Compound  Space group  Functional  Result
HfMn9Si2  P4/mmm  ML-r2SCAN  unscreened plasma frequency 2.3 eV
rhombohedral Y$_{5}$Bi$_{3}$Te$_{8}$  R$\bar{3}$m, no. 166  ML-r2SCAN  unscreened plasma frequency 2.9 eV
monoclinic La$_{3}$AlPN  P2$_{1}$/m, no. 11  ML-r2SCAN+rVV10  unscreened plasma frequency 1.8 eV
tetragonal Ga$_{10}$Fe$_{5}$Co$_{18}$Pd$_{6}$  P4/mbm, no. 127  ML-r2SCAN  unscreened plasma frequency 4.0 eV
orthorhombic Bi$_{3}$In  Immm, no. 71  ML-r2SCAN  unscreened plasma frequency 7.5 eV
hexagonal HfN (hafnium nitride)  P6$_{3}$/mmc, no. 194  ML-r2SCAN  unscreened plasma frequency 2.7 eV
tetragonal Mg$_{5}$Zn$_{4}$Ga  P4/mmm, no. 123  ML-r2SCAN  unscreened plasma frequency 8.6 eV
tetragonal Sc$_{2}$NiGa$_{5}$  I4/mmm, no. 139  ML-r2SCAN  unscreened plasma frequency 4.8 eV
Sr4Mg9Bi2Pd9  P4/mmm  ML-r2SCAN  unscreened plasma frequency 3.7 eV
rhombohedral ErNi3Ta9  R32, #155  ML-r2SCAN  unscreened plasma frequency 2.4 eV
trigonal NbRe$_{4}$TcGe$_{2}$C$_{3}$  P3m1, no. 156  ML-r2SCAN, from the Fermi surface  average plasma frequency 3.8 eV
Pd2PtS2  Ibam  ML-r2SCAN  unscreened plasma frequency 2.4 eV
orthorhombic TeGa$_{2}$  Cmmm, no. 65  ML-r2SCAN  unscreened plasma frequency 4.7 eV
orthorhombic Mg$_{2}$Sc$_{3}$Ti$_{10}$Mn$_{5}$  Cmcm, no. 63  ML-r2SCAN  unscreened plasma frequency 1.7 eV
tetragonal PrFeCoSi$_{2}$  I$\bar{4}$m2, no. 119  ML-r2SCAN  unscreened plasma frequency 3.3 eV
cubic Pr$_{7}$UN$_{8}$  Fm$\bar{3}$m, no. 225  ML-r2SCAN+rVV10  unscreened plasma frequency 3.0 eV
tetragonal Zr$_{2}$MoCu$_{2}$  P4/mbm, no. 127  ML-r2SCAN  unscreened plasma frequency 3.4 eV
trigonal La$_{2}$Pt$_{6}$Al  P$\bar{3}$m1, no. 164  ML-r2SCAN  unscreened plasma frequency 3.8 eV
ZrScTaCu4Ge3  P42/mnm  ML-r2SCAN  unscreened plasma frequency 3.0 eV
tetragonal KBa$_{6}$TcIr$_{3}$N$_{5}$  I$\bar{4}$2d, no. 122  ML-r2SCAN+rVV10  unscreened plasma frequency 2.6 eV
orthorhombic Nb$_{2}$Ru$_{4}$Si$_{5}$  Ibam, no. 72  ML-r2SCAN  unscreened plasma frequency 2.1 eV
InMg2Zn  P41  ML-r2SCAN  unscreened plasma frequency 6.3 eV
monoclinic Zn$_{2}$Ti$_{4}$Ga$_{3}$N$_{3}$  C2/c, no. 15  ML-r2SCAN  unscreened plasma frequency 3.3 eV
tetragonal Y$_{2}$Pd$_{4}$GeSi$_{3}$  P$\bar{4}$m2, no. 115  ML-r2SCAN  unscreened plasma frequency 5.1 eV
Mg2CoSn2  C2/m  ML-r2SCAN  unscreened plasma frequency 3.0 eV
orthorhombic ThSiFe  Amm2, no. 38  ML-r2SCAN  unscreened plasma frequency 1.6 eV
orthorhombic Hf$_{2}$Rh$_{3}$Sn$_{5}$  Ibam, no. 72  ML-r2SCAN  unscreened plasma frequency 2.4 eV
tetragonal LaNi$_{6}$As$_{4}$  P4$_{1}$22, no. 91  ML-r2SCAN  unscreened plasma frequency 2.8 eV
monoclinic Ca$_{5}$In$_{3}$Ni$_{17}$Ge$_{10}$  Pm, no. 6  ML-r2SCAN  unscreened plasma frequency 3.0 eV
monoclinic Ba$_{2}$Au$_{2}$Zn$_{3}$  C2/m, no. 12  ML-r2SCAN  unscreened plasma frequency 3.9 eV
rhombohedral Ba$_{3}$Rh$_{7}$Si$_{2}$  R$\bar{3}$m, no. 166  ML-r2SCAN  unscreened plasma frequency 2.8 eV
cubic Ba$_{2}$InTeO$_{6}$  Fm$\bar{3}$m, no. 225  ML-r2SCAN  unscreened plasma frequency 3.2 eV